A fitted model's guesses for materials that may not exist:

We ran ML-r2SCAN+rVV10 on C23H22S5 in P1 and found that its hole effective mass m_h* is 8 m_0.
We ran ML-r²SCAN on Lu2SF4 in C2/c and found that its hole effective mass m_h* is 1.6 m_0.
When TiO(NO3)2 in Pnma is calculated with ML-r²SCAN, the hole effective mass m_h* is 7 m_0.
We ran ML-r2SCAN+rVV10, without spin-orbit coupling, averaged at 300 K, over all directions on BiInO3 in R3m and found that its average effective mass of holes is 2.3 m_0.